Crystal & Symmetry & Case & Functional & Result \\
\hline
FePtO$_{3}$ & P$\bar{1}$, #2 & at 300 K & ML-r²SCAN+U & monoisotopic lattice thermal conductivity 11.4 W/m-K \\
BaCr$_{2}$SnS$_{5}$ & C2/m, #12 & at 300 K & ML-r²SCAN & monoisotopic lattice thermal conductivity 1.25 W/m-K \\
BaCa$_{2}$(AsO$_{4}$)$_{2}$ & R$\bar{3}$, #148 & at 300 K & ML-r²SCAN & monoisotopic lattice thermal conductivity 1.80 W/m-K \\
MgZrO$_{3}$ & R$\bar{3}$, #148 & at 300 K & ML-r²SCAN & monoisotopic lattice thermal conductivity 8.5 W/m-K \\
Y3RhO6 & R-3 & at 300 K & ML-r²SCAN & monoisotopic lattice thermal conductivity 12.0 W/m-K \\
Hf$_{4}$Tl$_{4}$V$_{3}$PdO$_{19}$ & P$\bar{1}$, #2 & temperature: 300 & ML-r²SCAN+rVV10 & directionally averaged lattice thermal conductivity κ$_{l}$ at room temperature for a monoisotopic composition (Peierls–Boltzmann equation, r2SCAN) 0.99 W/m-K \\
Ca$_{2}$ZnV$_{2}$O$_{8}$ & P2$_{1}$/c, #14 & - & ML-r²SCAN & directionally averaged lattice thermal conductivity κ$_{l}$ at room temperature for a monoisotopic composition (Peierls–Boltzmann equation, r2SCAN) 1.46 W/m-K \\
TlInS2 & I4/mcm & - & ML-r²SCAN+rVV10 & directionally averaged lattice thermal conductivity κ$_{l}$ at room temperature for a monoisotopic composition (Peierls–Boltzmann equation, r2SCAN) 0.96 W/m-K \\
Hf14Mn7Ni3H4S42O5 & P42/mnm & at 300 K & ML-r²SCAN+U & monoisotopic lattice thermal conductivity 2.56 W/m-K \\
MgBeS$_{2}$ & Pna2$_{1}$, #33 & - & ML-r²SCAN & directionally averaged lattice thermal conductivity κ$_{l}$ at room temperature for a monoisotopic composition (Peierls–Boltzmann equation, r2SCAN) 18.2 W/m-K \\
Cs3Y3P8Se19 & P312 & at 300 K & ML-r²SCAN+rVV10 & monoisotopic lattice thermal conductivity 0.40 W/m-K \\
SrZr$_{2}$O$_{5}$ & Pna2$_{1}$, #33 & at 300 K & ML-r²SCAN & monoisotopic lattice thermal conductivity 2.79 W/m-K \\
Sr$_{4}$YBi$_{2}$AlO$_{12}$ & P$\bar{1}$, #2 & - & ML-r²SCAN & directionally averaged lattice thermal conductivity κ$_{l}$ at room temperature for a monoisotopic composition (Peierls–Boltzmann equation, r2SCAN) 2.61 W/m-K \\
K$_{4}$Ba$_{3}$Nb$_{2}$S$_{14}$ & Pmmm, #47 & temperature: 300 & ML-r²SCAN & directionally averaged lattice thermal conductivity κ$_{l}$ at room temperature for a monoisotopic composition (Peierls–Boltzmann equation, r2SCAN) 0.52 W/m-K \\
MgAlTiS$_{4}$ & Imma, #74 & at 300 K & ML-r²SCAN & monoisotopic lattice thermal conductivity 8.3 W/m-K \\
BaSrIn$_{2}$Se$_{5}$ & P2$_{1}$/c, #14 & at 300 K & ML-r²SCAN & monoisotopic lattice thermal conductivity 0.65 W/m-K \\
cubic K$_{3}$AlF$_{6}$ & - & - & ML-r²SCAN+rVV10 & directionally averaged lattice thermal conductivity κ$_{l}$ at room temperature for a monoisotopic composition (Peierls–Boltzmann equation, r2SCAN) 1.62 W/m-K \\
Cs$_{2}$SnGeTe$_{4}$ & P2$_{1}$/c, #14 & at 300 K & ML-r²SCAN+rVV10 & monoisotopic lattice thermal conductivity 0.248 W/m-K \\
Ga$_{7}$Ir$_{9}$S$_{24}$ & C2/m, #12 & temperature: 300 & ML-r²SCAN+rVV10 & directionally averaged lattice thermal conductivity κ$_{l}$ at room temperature for a monoisotopic composition (Peierls–Boltzmann equation, r2SCAN) 17.1 W/m-K \\
Sr$_{2}$TiO(VO$_{4}$)$_{2}$ & Cc, #9 & at 300 K & ML-r²SCAN & monoisotopic lattice thermal conductivity 1.88 W/m-K \\
LaAsO$_{4}$ & C2/c, #15 & - & ML-r²SCAN & directionally averaged lattice thermal conductivity κ$_{l}$ at room temperature for a monoisotopic composition (Peierls–Boltzmann equation, r2SCAN) 4.0 W/m-K \\
AgPdCrO$_{4}$ & Pnma, #62 & at 300 K & ML-r²SCAN+U & monoisotopic lattice thermal conductivity 6.4 W/m-K \\
PbBiO(PO4) & P-1 & at 300 K & ML-r²SCAN & monoisotopic lattice thermal conductivity 1.29 W/m-K \\
PbGeS$_{2}$ & P2$_{1}$/c, #14 & temperature: 300 & ML-r²SCAN+rVV10 & directionally averaged lattice thermal conductivity κ$_{l}$ at room temperature for a monoisotopic composition (Peierls–Boltzmann equation, r2SCAN) 1.33 W/m-K \\
SrPo & P6$_{3}$/mmc, #194 & temperature: 300 & ML-r²SCAN+rVV10 & directionally averaged lattice thermal conductivity κ$_{l}$ at room temperature for a monoisotopic composition (Peierls–Boltzmann equation, r2SCAN) 3.3 W/m-K \\
RhGeSbO6 & P42nm & at 300 K & ML-r²SCAN+U & monoisotopic lattice thermal conductivity 35 W/m-K \\
ordered Sn$_{0.5}$Ge$_{0.5}$Se & Pmn2$_{1}$, #31 & at 300 K & ML-r²SCAN+rVV10 & monoisotopic lattice thermal conductivity 2.32 W/m-K \\
BiCoO(TaO$_{4}$) & P$\bar{1}$, #2 & at 300 K & ML-r²SCAN+U & monoisotopic lattice thermal conductivity 2.95 W/m-K \\
YTaF8 & P-1 & at 300 K & ML-r²SCAN & monoisotopic lattice thermal conductivity 1.20 W/m-K \\
Al4Bi4Te3Se3O6 & Cmcm & - & ML-r²SCAN+rVV10 & directionally averaged lattice thermal conductivity κ$_{l}$ at room temperature for a monoisotopic composition (Peierls–Boltzmann equation, r2SCAN) 2.01 W/m-K \\
Sn$_{3}$O$_{4}$ & Pbcn, #60 & at 300 K & ML-r²SCAN & monoisotopic lattice thermal conductivity 6.8 W/m-K \\
TaRuSb & F-43m & - & ML-r²SCAN & directionally averaged lattice thermal conductivity κ$_{l}$ at room temperature for a monoisotopic composition (Peierls–Boltzmann equation, r2SCAN) 23.6 W/m-K \\